## Zn2PdO4 (Imma)
ML-DFT (r2SCAN) results
highest polar longitudinal frequency: 657 cm-1

## AgAlSeS (I212121)
ML-DFT (r2SCAN) results
highest polar longitudinal frequency: 463 cm-1

## orthorhombic MgCo2O4 (Imma)
ML-DFT (r2SCAN) results
highest polar longitudinal frequency: 743 cm-1

## monoclinic Ag2MgSnSe2O2 (C2)
ML-r²SCAN and r²SCAN+rVV10 results
highest polar longitudinal frequency: 639 cm-1

## trigonal Sr6PuScCu6O20 (P-31c)
ML-r²SCAN+U and HSE06 results
highest polar longitudinal frequency: 739 cm-1

## Ba9Na3Bi2Sb3O22 (R-3c)
ML-DFT (r2SCAN) results
highest polar longitudinal frequency: 657 cm-1

## triclinic CaV2F12 (P-1)
ML-r²SCAN and r²SCAN+rVV10 results
highest polar longitudinal frequency: 822 cm-1

## rhombohedral ordered Ca0.8Ba0.2Te (R-3m)
ML-r²SCAN and r²SCAN+rVV10 results
highest polar longitudinal frequency: 222 cm-1